Estimates, from a fitted model

For each compound: ML-estimated fundamental gap [eV]; ML-estimated formation enthalpy [eV/atom]
Na$_{2.91}$K$_{0.09}$PS$_4$: 3.69 -1.1
Er1 Pr1 Se3 [Cmcm]: 1.61 -2.1
Li$_{1.95}$Sc$_2$SiNi$_{0.05}$S$_6$: 2.64 -1.7
Rb2KSmCl6: 6.17 -2.4
Al2 Ba1 O7 P2: 6.45 -3.1
BaNiSO: 1.03 -1.8
BaHf$_{0.4}$Zr$_{0.6}$N$_2$: 1.95 -1.5
Ho1 Li1 S2: 3.50 -2.1
Cu$_{1.222}$Ga$_{5.187}$Se$_{7.4392}$S$_{0.1518}$: 1.84 -0.70
Cu2 Eu1 O4: 1.06 -1.7
Br1 S2: 2.46 -0.11
NdLaEu3S6: 1.52 -2.4
Cs4HoTe2Br15: 2.44 -1.4
Ga4 Ge1 K2 S11 Sr2: 3.37 -1.3
K1 S6 Sc1 Se2: 1.98 -0.8
B2 Na2 S6 Sn1: 2.55 -0.77
Sc$_{0.5}$Al$_{1.5}$Si$_2$O$_7$: 7.51 -3.3
CrSi$_{1.97}$O$_{0.03}$: 0.43 -0.30
Cl2O3: 3.66 0.01
Cu$_{2.95}$Tl$_{0.05}$Cd$_2$In$_3$S$_8$: 1.68 -0.64
As$_{0.2}$V$_{1.8}$O$_5$: 2.12 -2.3
Ag2SrGe0.1Sn0.9S4: 1.63 -0.9
Na0.8Li0.2InSe2: 2.53 -1.0
Na$_{0.53}$Cs$_{0.47}$AsSe$_2$: 1.81 -0.64